Rough figures, taken from calculations and perturbed at random.

For reference, the approximate r²SCAN energy of segregation per defect for the Ru (10-14) GB + S interstitial (site #1) is -2.72 eV.
Question: For a Σ19(116) grain boundary in Cu with C in hole 1 and S in hole 2 and C for its roomy atom and S for its tight atom, what is the energy of segregation per defect in approximate r²SCAN? Answer: about -0.9 eV.
System: a Σ3(112) Mo grain boundary co-doped with O (interstitial site 1) and S (spacious and tight substitutional sites) in a 6-fold cell; functional: approximate r²SCAN; energy of segregation per defect: about -1.26 eV.
Evaluating the energy of segregation per defect for the Ru (11-24) GB + O interstitial (site #1) with approximate r²SCAN gives about -1.3 eV.
Approximate LDA (VASP, on a learned potential's structure, mesh ang: 32) predicts the energy of segregation per defect for the Σ = 11 (113) boundary in rhodium with phosphorus segregated to the large-volume substitutional site to be about -0.95 eV.
Density functional theory with approximate HSE06 (Ansatz, on a learned potential's structure, coarse mesh) puts the energy of segregation per defect for a (11-21) ruthenium grain boundary decorated with S interstitials in voids 1 and 2 and S substitutions on both the dilated and compressed lattice sites at -1.88 eV.
For the sulfur-decorated Σ5(310) grain boundary of copper (solute in interstice 1, 2-fold supercell), the approximate r²SCAN energy of segregation per defect is -0.76 eV.
For reference, the approximate r²SCAN (Ansatz, on a learned potential's structure, mesh ang: 32) energy of segregation per defect for a Σ17(530) grain boundary in Mo with its roomy atom taken out and its tight atom taken out is -2.3 eV.
For the energy of segregation per defect for the Mo Σ13(510) GB with interstitial C (site 1) and substitutional O (expanded site), the approximate r²SCAN value is -1.99 eV.
For a system consisting of a Σ27(115) grain boundary in Cu with S in hole 1 and S for its roomy atom, in a 2-fold cell, the approximate r²SCAN (VASP, on a learned potential's structure, coarse mesh) energy of segregation per defect is about -1.28 eV.
This section concerns Cu Σ9(221) GB + C_i (site 1) + C_i (site 3) + O_Cu (loose site) + S_Cu (tight site), whose energy of segregation per defect in approximate r²SCAN (Ansatz, on a learned potential's structure, cutoff ev: 700, mesh ang: 32) is -0.52 eV.
